Task: estimate the ML-r2SCAN+rVV10 result for the tetragonal Hf2Si (101)/cubic Ba2MgWO6 (100) interface (remark: this method failed a lab check).
Answer: work of separation W_sep 2.6 J/m^2

Q: What does ML-r²SCAN give for a-Al2O3 with a crystalline Tc metal gate, interfacial oxygen 7 nm⁻² (remark: a learned potential made the glass; this method failed a lab check)?
A: The effective work function (EWF) is 5.5 eV.